These calculated values have been blurred a little, so none is exact

Within approximate DFT-HSE06, a complex of a substitutional In impurity at the Hf site and a substitutional Sc impurity at the Hf site in monoclinic HfO₂ in P2₁/c, No. 14 is found to have an E_b (positive = bound) for (In(Hf)–Sc(Hf))[-] from In(Hf)[0] + Sc(Hf)[-] of 0.37 eV.